Estimated by a model fitted to DFT

We ran ML-estimated r2SCAN+rVV10 on P63/mmc Co(0001) on Fm-3m Li2Se(110) (remark: this method failed a lab check: work of separation) and found that its work of separation per unit area is 1.2 J m-2.
We ran ML-estimated r2SCAN+rVV10 on Sm(0001) [P63/mmc] on top of ZrTe(10-11) [P-6m2] and found that its work of separation per unit area is 2.2 J m-2.